Al3Sc(111)/HfO2(001) (tetragonal zirconia structure) stack / ML-r2SCAN+rVV10 with HSE06 band edges / electron barrier 1.48 eV
NbSi (space group P-6m2, no. 187) / ML-DFT-r2SCAN / formation energy -0.46 eV per atom
CoMn2Ti8 (space group C2/m, no. 12) / ML-DFT-r2SCAN / plasma frequency 2.16 eV
AgY3GeSe7 (space group P6_3, no. 173), point defect Va_Ge / ML-DFT-HSE06 (remark: further charges may be stable) / transition level above valence band (+1/0) 0.96 eV